Surrogate-model predictions

* cubic Ge(100) deposited on orthorhombic PdSe₂(001): estimated r²SCAN+rVV10 work of separation 0.88 J/m^2
* tetragonal Mo₂N(001) deposited on orthorhombic Bi₂TeO₆(010): estimated r²SCAN+rVV10 (remark: this method failed a lab check: work of separation) work of separation 2.58 J/m^2
* cubic Ta(110) deposited on cubic Sc₃InN(110): estimated r²SCAN+rVV10 work of separation 2.43 J/m^2
* monoclinic TaSe₃(10-2) deposited on cubic KI(110): estimated r²SCAN+rVV10 (remark: this method failed a lab check: work of separation) work of separation 0.2 J/m^2
* cubic Co(111) deposited on hexagonal ZnS(0001)A: estimated r²SCAN+rVV10 (remark: this method failed a lab check: work of separation) work of separation 1.53 J/m^2
* cubic Co(110) deposited on cubic Cu(111): estimated r²SCAN+rVV10 work of separation 3.3 J/m^2
* cubic TiRu(111) deposited on hexagonal VP(10-10): estimated r²SCAN+rVV10 work of separation 3.88 J/m^2
* monoclinic Y₂Si₂O₇(110) deposited on rhombohedral NaHoS₂(0001): estimated r²SCAN+rVV10 work of separation 0.71 J/m^2
* Pm-3m YPd3(110) on F-43m LiZnP(110): estimated r²SCAN+rVV10 (remark: this method failed a lab check: work of separation) work of separation 2.46 J/m^2
* cubic LaMg(100) deposited on tetragonal ScVO₄(101): estimated r²SCAN+rVV10 (remark: this method failed a lab check: work of separation) work of separation 2.48 J/m^2
* tetragonal NbAs(001) deposited on tetragonal Zr₉S₂(001): estimated r²SCAN+rVV10 work of separation 4.25 J/m^2
* orthorhombic Gd₃GaO₆(110) deposited on orthorhombic Sr₂GeSe₄(100): estimated r²SCAN+rVV10 work of separation 0.79 J/m^2
* Pm-3n V3Sb(111) on F-43m BAs(111)B: estimated r²SCAN+rVV10 (remark: this method failed a lab check: work of separation) work of separation 3.64 J/m^2
* cubic Ac(111) deposited on orthorhombic YSi(010): estimated r²SCAN+rVV10 work of separation 1.52 J/m^2
* cubic NdHg(111) deposited on cubic Pd₁₃Te₃(111): estimated r²SCAN+rVV10 work of separation 3.51 J/m^2
* hexagonal Lu(10-10) deposited on orthorhombic BaAg₂(011): estimated r²SCAN+rVV10 work of separation 1.62 J/m^2
* Ca(111) on HfO2(−111) (baddeleyite structure): estimated r²SCAN+rVV10 (remark: this method failed a lab check: a work of adhesion's change between two substrates) work of separation 1.31 J/m^2
* tetragonal VNi₃(001) deposited on orthorhombic PtSi(100): estimated r²SCAN+rVV10 work of separation 4.28 J/m^2
* Fdd2 Ba3P4(110) on Pa-3 PtAs2(100): estimated r²SCAN+rVV10 work of separation 1.27 J/m^2
* hexagonal Co(10-11) deposited on trigonal Sb₂Te(0001): estimated r²SCAN+rVV10 work of separation 1.58 J/m^2
* cubic Ag(100) deposited on rhombohedral NaErS₂(0001): estimated r²SCAN+rVV10 (remark: this method failed a lab check: work of separation) work of separation 0.36 J/m^2
* C2/c Ta6S(10-1) on R-3c Fe2O3(01-12): estimated r²SCAN+rVV10 (remark: this method failed a lab check: work of separation) work of separation 2.96 J/m^2
* P4/mbm Mo3B2(100) on P42/mnm TaO2(110): estimated r²SCAN+rVV10 work of separation 2.68 J/m^2
* tetragonal MnPt(001) deposited on tetragonal TiAl(101): estimated r²SCAN+rVV10 work of separation 4 J/m^2
* hexagonal AuSn(0001) deposited on tetragonal Nb₅Te₄(110): estimated r²SCAN+rVV10 work of separation 1.11 J/m^2
* I4/mcm TlInSe2(100) on I222 Ag2BaSnS4(100): estimated r²SCAN+rVV10 work of separation 0.7 J/m^2
* cubic YPt₂(110) deposited on orthorhombic Ca₂SnO₄(101): estimated r²SCAN+rVV10 (remark: this method failed a lab check: work of separation) work of separation 1.59 J/m^2
* hexagonal Ti₃Al(0001) deposited on cubic NdPt₂(111): estimated r²SCAN+rVV10 work of separation 3.81 J/m^2
* cubic Na(110) deposited on cubic CoSi₂(110): estimated r²SCAN+rVV10 work of separation 1.58 J/m^2
* hexagonal LiPd(10-10) deposited on orthorhombic SrSnO₃(001): estimated r²SCAN+rVV10 (remark: this method failed a lab check: work of separation) work of separation 1.77 J/m^2
* tetragonal CoSn₂(100) deposited on tetragonal Hf₂Ge(112): estimated r²SCAN+rVV10 work of separation 2.94 J/m^2
* tetragonal MnPd(110) deposited on tetragonal Nb₅Te₄(100): estimated r²SCAN+rVV10 work of separation 1.15 J/m^2